We used a machine-learned model to estimate what the named method would give for every value below; these are not calculations or measurements. Some random noise has been added.

The value we adopt for the estimated r2SCAN segregation energy of Cr at an interstitial site at the NiGe (MnP type)/Si(111) interface (remark: an idealized interface) is about -2.43 eV.
For reference, the estimated HSE06 neutral binding energy (referenced to the two isolated neutral defects, positive if pairing is favoured) for Y on the Ge sublattice as a nearest neighbour of Nb substituting for Si in SiGe, ordered as zinc blende (the real alloy is random) is 3.2 eV.
For a pair of adjacent defects in LaAlO3 (R-3c) comprising Ag at a site normally held by Al and the N_O substitutional defect, the binding energy (energy released when two neutral defects form a neutral pair) expected from estimated HSE06 is 0.87 eV.
The table lists the estimated HSE06 neutral-interstitial binding energy for the W_i defect bound to the vacancy-dopant cluster CV in Si (Fd-3m) as 4.1 eV.
